Machine-learning estimates, not calculations

baddeleyite-type HfO2, complex formed by a W dopant on a Hf site and an interstitial K atom by ML-HSE06 => binding energy (positive if they attract) (W_Hf(0) + K_i(+1) → W_Hf–K_i(+1)) 0.17 eV
beta-Ga2O3, complex formed by a Mn dopant on a Ga site and a Ti dopant on a Ga site by estimated HSE06 => binding energy (positive if they attract) (Fermi level at the host's own trapped hole's level) -0.62 eV
3C-SiC, C-vacancy-assisted migration of C-site Re, net charge 0 by ML-r2SCAN => migration barrier 4.33 eV